Crystal & Space group & Case & Method & Remark & Result \\
\hline
amorphous Al80Te20 oxide & - & - & ML-r2SCAN+rVV10 & a learned potential made the glass & Young's modulus of elasticity 123 GPa \\
Zn$_2$PtSr & Pnma, No. 62 & - & ML-DFT-r2SCAN & - & bulk modulus B$_0$ 64 GPa \\
Ti$_3$Zn$_2$O$_8$ & P4$_3$32, No. 212 & Re dopant on a Zn site, defect formation energy minimized over growth conditions & ML-r2SCAN with HSE06 band edges & further charges may be stable & midgap formation energy -1.21 eV \\
ruthenium diboride/AlGaN$_2$ (000$\bar{1}$) interface & - & - & ML-r2SCAN with HSE06 band edges & this method failed a lab check & n-type Schottky barrier 1.23 eV \\
V$_2$ScRb$_3$O$_8$ & P$\bar{3}$m1, No. 164 & - & ML-r2SCAN+rVV10 & - & electron effective mass m* 1.56 m₀ \\
AcZnGeH & P3m1 & - & ML-DD-RSH-CAM with spin-orbit coupling & - & estimated band-gap energy 0.56 eV \\
tetragonal tantalum dioxide (110) deposited on trigonal cadmium metaarsenate (10$\bar{1}$0), fit 2 & - & - & ML-r2SCAN+rVV10 & this method failed a lab check & interface separation energy 2.61 J m⁻² \\
amorphous Fe–Cr–Co–B (76 at.% Fe, 8 at.% Cr, 3 at.% Co and 13 at.% B) & - & - & ML-DFT-r2SCAN & a learned potential made the glass; the modulus is about 15% above a fully relaxed glass's & Young's modulus of elasticity 156 GPa \\
KCsSiTe$_2$S(011) & P$\bar{1}$, No. 2 & - & ML-DFT-r2SCAN & - & specific surface energy 0.13 J m⁻² \\
C4H5CdClN2O3 & P21/c & - & ML-r2SCAN+rVV10 & - & electron effective mass m* 7.7 m₀ \\
TiCrFeZn & F-43m & - & ML-DFT-r2SCAN & - & rigidity modulus 63 GPa \\
AgBaPO$_4$ & Pnma, No. 62 & Ba self-interstitial & ML-DFT-HSE06 & further charges may be stable & ε(+1/0) − E$_v$ 3.25 eV \\
NbBiO$_4$ & C2/c, No. 15 & - & an ML model of a calculation of effective masses (r2SCAN on HSE06's structure, without spin-orbit coupling) & - & average effective mass of holes 1.12 m₀ \\
interface of magnesium selenide with In$_{0.25}$Al$_{0.75}$As$_{0.1875}$Sb$_{0.8125}$ (substrate: InP(110)) & - & - & ML-HSE06+SOC & this method failed a lab check & conduction-band edge of In$_{0.25}$Al$_{0.75}$As$_{0.1875}$Sb$_{0.8125}$ above that of MgSe -0.01 eV \\
CoCrLuSi$_2$ & P4/nmm, No. 129 & - & ML-DFT-r2SCAN & - & bulk modulus B$_0$ 131 GPa \\
Ca$_2$Sb$_2$O$_7$ & Fd$\bar{3}$m, No. 227 & - & ML-GW (G0W0 from r2SCAN) & - & estimated band-gap energy 3.28 eV \\
Zr$_7$Hf$_2$Sc(011) & Immm, No. 71 & - & an ML model of the study of adsorption in HSE06+D4 (starting from r2SCAN's structures) & - & E$_{ads}$ of CO (HSE06+D4) -3.84 eV \\
PdIrBi$_4$Mg$_7$(211) & Pm$\bar{3}$n, No. 223 & - & ML-DFT-r2SCAN & - & E$_{vac}$ − E$_F$ 3.88 eV \\
MoNi4 on H-terminated diamond(111) & - & - & ML-DFT-r2SCAN & - & interface energy E$_{int}$ 1.40 J m⁻² \\
Cmc21 Si2N2O(010) on Pnma SrCaSi(001) & - & - & ML-r2SCAN+rVV10 with HSE06 band edges & - & valence-band edge of Si$_2$N$_2$O above that of SrCaSi -3.22 eV \\
Ca11In33AgBi9 & P2/m & - & ML-DFT-r2SCAN & - & ω$_p$ 3.09 eV \\
AlMn$_2$O$_6$ & P$\bar{3}$1m, No. 162 & - & ML-DFT-HSE06 & - & estimated band-gap energy 0.00 eV \\
Mg$_3$S$_2$O$_{12}$Se & Cmcm, No. 63 & - & ML-DFT-r2SCAN & - & estimated band-gap energy 5.02 eV \\
Sc$_2$Si$_2$O$_7$ & Fd$\bar{3}$m, No. 227 & Ce dopant on a Sc site & ML-r2SCAN with HSE06 band edges & further charges may be stable & ε(+1/0) − E$_v$ 3.18 eV \\
purple plague/6H-SiC (0001) interface & - & - & ML-r2SCAN with HSE06 band edges & this method failed a lab check & n-type Schottky barrier 1.31 eV \\
SrP$_4$O$_{10}$ & P$\bar{1}$, No. 2 & - & ML-DFT-r2SCAN & - & bulk modulus B$_0$ 37.7 GPa \\
alumina (0001) (corundum structure)/zinc (0001) interface & - & - & ML-r2SCAN+rVV10 & this method failed a lab check & work of interfacial separation per unit area 0.78 J m⁻² \\
Gd$_2$O$_3$(01$\bar{1}$5) & R$\bar{3}$c, No. 167 & - & ML-DFT-r2SCAN & - & specific surface energy 1.31 J m⁻² \\
interface of In$_{0.625}$Al$_{0.375}$As$_{0.9375}$P$_{0.0625}$ with MgS$_{1-x}$Se$_x$ (x = 0.8125) (substrate: Ge(110)) & - & - & ML-HSE06+SOC & this method failed a lab check & conduction-band edge of MgS$_{0.1875}$Se$_{0.8125}$ above that of In$_{0.625}$Al$_{0.375}$As$_{0.9375}$P$_{0.0625}$ 0.41 eV \\
cubic aluminum arsenide (110) with a zircon-type hafnium silicate (101) overlayer & - & - & ML-r2SCAN+rVV10 with HSE06 band edges & - & valence-band edge of HfSiO$_4$ above that of AlAs -3.11 eV \\
CuNi2AsSe & P-62m & (10-10) surface & ML-DFT-r2SCAN & - & specific surface energy 0.60 J m⁻² \\
Rh$_5$Al$_{12}$Zr$_8$Y$_3$Sr$_2$ & P3m1, No. 156 & - & ML-DFT-r2SCAN & - & bulk modulus B$_0$ 99 GPa \\